Estimates, from a fitted model

# ML-estimated band gap [eV]; ML-estimated Debye temperature [kelvins]; ML-estimated volume per atom V₀ [Å³]
Si0.94Ge0.06Ag4O4 = 2.2, 190, 14.52
BaSe4SnZn = 2.3, 190, 30.2
TaSBrO₃ = 2.8, 230, 18.29
Cu₀.₄₂Bi₁.₈Tl₀.₂Se₃ = 0.59, 160, 27.3
CdFeGeSe₄ = 1.5, 210, 24.8
CaGe₄Tb₄O₁₅ = 5.2, 450, 13.26
Pr₀.₄Lu₀.₆PO₄ = 7.9, 470, 12.16
Ba2ScSbS6 [Fm-3m] = 1.7, 270, 25.2